Surrogate-model predictions

wurtzite GaN, W-on-Ga substitution immediately neighbouring substitutional F on the N site; surrogate HSE06; binding energy for F_N(+1) + W_Ga(+1) → F_N–W_Ga(+2): 0.54 eV
4H-SiC in P63mc, Sc_Si substitution next to a chlorine atom at an interstitial site; surrogate HSE06; binding energy (positive if they attract) (Sc_Si(-1) + Cl_i(+1) → Sc_Si–Cl_i(0)): 1.11 eV
monoclinic HfO2 in P21/c, N-on-O substitution with interstitial Fe as its nearest neighbour; surrogate HSE06; binding energy (positive if they attract) (N_O(+2) + Fe_i(+3) → N_O–Fe_i(+5)): -0.61 eV